Estimated by a model fitted to DFT

Compound	Functional	Remark	Work of separation [J/m²]
Cu3Au(111) bonded to GeO2(101) (rutile structure)	ML-predicted r²SCAN+rVV10	this method failed a lab check: a work of adhesion's change between two substrates	1.36
orthorhombic TaNi3(010) on hexagonal LaGa2(10-12)	ML-predicted r²SCAN+rVV10	-	3.76
tetragonal Ni3P(101) on rhombohedral SnSb2Te4(0001)	ML-predicted r²SCAN+rVV10	this method failed a lab check: work of separation	1.13
orthorhombic Zn2SnO4(101) [spinel (111)] on SiC(111)B [F-43m]	ML-predicted r²SCAN+rVV10	-	2.78
monoclinic HfS3(001) on cubic CsBr(110)	ML-predicted r²SCAN+rVV10	-	0.28
tetragonal PdHg(110) on rhombohedral KLuS2(10-11)	ML-predicted r²SCAN+rVV10	this method failed a lab check: work of separation	0.48
tetragonal HfSiS(001) on rhombohedral SrSn2As2(0001)	ML-predicted r²SCAN+rVV10	-	0.45
tetragonal Cr5B3(001) on cubic ZnS(100)	ML-predicted r²SCAN+rVV10	this method failed a lab check: work of separation	3.25
Ce(111) bonded to Ti-terminated Ti2GaC(0001) (211 MAX structure)	ML-predicted r²SCAN+rVV10	this method has passed no lab check, and failed one on pairs that react	3
hexagonal WSe2(0001) on trigonal AlAsO4(0001)	ML-predicted r²SCAN+rVV10	-	0.32
orthorhombic ZrSi2(021) on trigonal Ag2F(10-10)	ML-predicted r²SCAN+rVV10	-	2.07
P63/mmc Nb2AlC(0001) on R-3c Zr3O(10-11)	ML-predicted r²SCAN+rVV10	-	3.4
hexagonal Nb2AlC(0001) on rhombohedral MoB2(10-14)	ML-predicted r²SCAN+rVV10	-	5.07
orthorhombic PtSi(101) on hexagonal CaAgP(10-10)	ML-predicted r²SCAN+rVV10	this method failed a lab check: work of separation	2.11
orthorhombic YGe(111) on orthorhombic Y3Ge5(001)	ML-predicted r²SCAN+rVV10	-	1.79
Zn(0001) bonded to NaCl(001) (rock salt structure)	ML-predicted r²SCAN+rVV10	this method failed a lab check: a work of adhesion's change between two substrates	0.28
Co(0001) bonded to K-terminated KMgF3(001) (cubic perovskite structure)	ML-predicted r²SCAN+rVV10	this method failed a lab check: a work of adhesion's change between two substrates	0.34
cubic Mo(110) on cubic TiW(111) [bcc (111)]	ML-predicted r²SCAN+rVV10	-	4.77
monoclinic Ta6S(001) on tetragonal Ti3Ge(110)	ML-predicted r²SCAN+rVV10	-	4.56
cubic ThRh3(100) on tetragonal WSi2(001)	ML-predicted r²SCAN+rVV10	-	5.56
cubic ZrC(100) on cubic SrMg(100)	ML-predicted r²SCAN+rVV10	-	1.59
cubic Cu(100) on cubic Si(100)	ML-predicted r²SCAN+rVV10	this method failed a lab check: work of separation	2.65
hexagonal Re(0001) on cubic La(100)	ML-predicted r²SCAN+rVV10	-	3.12
cubic Th(110) on cubic Si(100)	ML-predicted r²SCAN+rVV10	this method failed a lab check: work of separation	2.98